# Surrogate-model predictions for materials that may not exist (not calculations)

- hexagonal Zn2Mo3O8 (P63mc), Ni replacing Zn: ML-HSE (remark: further charges may be stable) charge-state transition level (0/1-) referenced to the VBM 2.70 eV
- In3PO4 (P63), Zn on In's site: ML-HSE (remark: further charges may be stable) charge-state transition level (0/1-) referenced to the VBM 0.53 eV